Machine-learning estimates, not calculations

[surrogate r2SCAN] TiO2 (space group P42/mnm), Si migration by the interstitial mechanism, rutile, charge 0: rate-limiting migration barrier = 1.12 eV
[estimated r2SCAN] BAs (space group F-43m), Mo migration by the vacancy mechanism, zinc-blende, on B's site, paired with a vacancy of B, charge -2: diffusion barrier = 3.68 eV